Machine-learning estimates, not calculations

[ML-predicted HSE] Si2N2O [Cmc21], C on Si's site next to interstitial Na (remark: shallow levels aren't counted): charge-state transition level (−2/−3) referenced to the VBM = 6.55 eV
[ML-HSE] wurtzite gallium nitride, Li–O defect pair (Li_Ga–O_i) (remark: shallow levels aren't counted): charge-state transition level (−1/−2) referenced to the VBM = 1.89 eV
[ML-predicted HSE] monoclinic hafnium oxide [No. 14], C–W defect pair (C_O–W_Hf) (remark: shallow levels aren't counted): charge-state transition level (+6/+4) referenced to the VBM = 2.02 eV
[surrogate HSE] α-alumina [No. 167], Mo–W defect pair (Mo_Al–W_Al) (remark: shallow levels aren't counted): charge-state transition level (+6/+5) referenced to the VBM = 0.72 eV
[estimated HSE] zinc-blende SiGe [F-43m], Au on Ge's site next to Sc on Ge's site, an ordered alloy (remark: shallow levels aren't counted): charge-state transition level (−1/−2) referenced to the VBM = 0.66 eV
[ML-predicted HSE] IGZO (InGaZnO4) [No. 10], Y–O defect pair (Y_Zn–O_i), ordered arrangement of the alloy atoms (remark: shallow levels aren't counted): charge-state transition level (+1/−1) referenced to the VBM = 2.08 eV
[ML-predicted HSE] bromellite (beryllium oxide), Na–N defect pair (Na_Be–N_i) (remark: shallow levels aren't counted): charge-state transition level (−1/−2) referenced to the VBM = 4.89 eV
[ML-predicted HSE] tetragonal SrTiO3 [I4/mcm], complex formed by K substituting for Ti and K at an interstitial site (remark: shallow levels aren't counted): charge-state transition level (+2/0) referenced to the VBM = 0.81 eV
[estimated HSE] h-BN [P63/mmc], Ge on B's site next to W on B's site (remark: shallow levels aren't counted): charge-state transition level (+3/+2) referenced to the VBM = 0.72 eV
[estimated HSE] β-silicon nitride [No. 176], Ti–Li defect pair (Ti_Si–Li_i) (remark: shallow levels aren't counted): charge-state transition level (+1/0) referenced to the VBM = 2.78 eV
[ML-predicted HSE] wurtzite AlN [P63mc], Ba on Al's site next to Hf on Al's site (remark: shallow levels aren't counted): acceptor ionization energy (0/−1) = 5.29 eV
[estimated HSE] HZO (HfZrO4) [No. 7], La–vacancy defect pair (La_Hf–Va_Zr), ordered arrangement of the alloy atoms (remark: shallow levels aren't counted): charge-state transition level (−1/−2) referenced to the VBM = 1.87 eV
[ML-HSE] 4H-SiC [P63mc], Zn on Si's site next to interstitial Fe (remark: shallow levels aren't counted): charge-state transition level (+1/0) referenced to the VBM = 0.14 eV
[ML-estimated HSE] alpha-tin monoxide [No. 129], Fe–In defect pair (Fe_Sn–In_Sn) (remark: shallow levels aren't counted): charge-state transition level (+1/0) referenced to the VBM = 0.04 eV
[estimated HSE] silicon-I, Be–Co defect pair (Be_i–Co_i) (remark: shallow levels aren't counted): charge-state transition level (+1/0) referenced to the VBM = 1.1 eV
[ML-HSE] wurtzite zinc oxide [No. 186], Al–Re defect pair (Al_Zn–Re_Zn) (remark: shallow levels aren't counted): charge-state transition level (+3/+2) referenced to the VBM = 1.53 eV
[surrogate HSE] zircon-type hafnium silicate, Ba–Re defect pair (Ba_Si–Re_Hf) (remark: shallow levels aren't counted): charge-state transition level (−3/−4) referenced to the VBM = 6.81 eV
[estimated HSE] rhombohedral perovskite lanthanum aluminate, B–vacancy defect pair (B_La–Va_O) (remark: shallow levels aren't counted): charge-state transition level (−2/−3) referenced to the VBM = 5.25 eV
[ML-predicted HSE] zincblende aluminum arsenide, O–Na defect pair (O_As–Na_i) (remark: shallow levels aren't counted): charge-state transition level (+2/0) referenced to the VBM = 0.78 eV
[ML-estimated HSE] cubic indium oxide, Ca–H defect pair (Ca_In–H_i) (remark: shallow levels aren't counted): charge-state transition level (+1/0) referenced to the VBM = 0.33 eV
[ML-estimated HSE] cubic ceria, Mg–Ti defect pair (Mg_Ce–Ti_Ce) (remark: shallow levels aren't counted): charge-state transition level (0/−2) referenced to the VBM = 1.23 eV
[ML-estimated HSE] monoclinic zirconia [No. 14], Ga–O defect pair (Ga_Zr–O_i) (remark: shallow levels aren't counted): charge-state transition level (+2/+1) referenced to the VBM = 0.54 eV
[ML-estimated HSE] cubic cadmium telluride, W–vacancy defect pair (W_Cd–Va_Cd) (remark: shallow levels aren't counted): acceptor ionization energy (0/−1) = 1.16 eV
[ML-HSE] alpha-quartz SiO2 [P3221], vacancy of Si next to interstitial F (remark: shallow levels aren't counted): acceptor ionization energy (0/−1) = 2.59 eV